## orthorhombic Cs2Rb2CeSnF10 (space group I222, No. 23)
ML-r2SCAN shifted to the HSE06 gap results
photon energy at which the direct absorption coefficient reaches 10 μm⁻¹: 3.97 eV

## Na3LiMoO5 (space group P-1), at 300 K
ML-DFT-r2SCAN results
anharmonic phonon line width in % of frequency (heat-capacity-weighted average): 4.04

## hexagonal Ca11Ge4Bi4Pd6Pt4 (space group P-6m2, No. 187)
ML-DFT-r2SCAN results
volume-specific absorption cross-section σ_abs/V of a small sphere in H₂O (700–1350 nm): 6.91 μm²/μm³

## Ir(111) on Na2O(111) (antifluorite structure)
ML-r2SCAN+rVV10 results
remark: this method failed a lab check
wetting angle: 139 °

## tetragonal Au3Rh intermetallic (space group I4/mmm, No. 139)
ML-DFT-r2SCAN results
cohesive energy with SOC: 3.94 eV atom⁻¹

## monoclinic SrLaNbVO6 (space group Pc, No. 7)
ML-r2SCAN shifted to the HSE06 gap results
Δn(589 nm): 0.38

## Sc4CuAu3 (space group Im-3m)
ML-DFT-r2SCAN results
unscreened Drude plasma frequency ħω_p: 5.08 eV

## Sr2CoGaN (space group P4/mmm)
ML-DFT-r2SCAN results
−Re(ε)/Im(ε) at a wavelength of 633 nm: 0.31

## TlCuPd2Pt (space group P4/mmm)
ML-DFT-r2SCAN results
atomization energy per atom: 4.09 eV atom⁻¹

## monoclinic NiPd9Zn2 intermetallic (space group C2/m, No. 12), neutral missing nickel atom, Ni-rich growth conditions
ML-DFT-r2SCAN results
change in total magnetization: -0.60 μ_B

## monoclinic Sr2(AsO4)F (space group P2_1/c, No. 14)
ML-r2SCAN with spin–orbit coupling results
valence-band spin splitting: 0.00 meV

## monoclinic barium zinc arsenide (Ba4ZnAs) (space group C2/c, No. 15)
ML-DFT-r2SCAN results
ρλ: 87 ×10⁻¹⁶ Ω m²

## monoclinic Sr4Sn5Au2 intermetallic (space group P2/m, No. 10)
ML-DFT-r2SCAN results
intensity reflection coefficient at 550 nm: 52.8 %

## tetragonal calcium palladium zinc silicide (Ca2Pd4ZnSi3) (space group P-4m2, No. 115)
ML-DFT-r2SCAN results
formation enthalpy with spin-orbit coupling: -0.75 eV atom⁻¹

## cubic Hf3Ge3Sb (space group Fd-3m, No. 227)
ML-DFT-r2SCAN results
avg. Im ε_inter for λ from 800 to 2500 nm: 40.6

## CoMoO3F2 (space group Cmcm)
ML-r2SCAN+U results
specific isochoric heat capacity c_v at T = 298 K: 0.567 kJ/(kg K)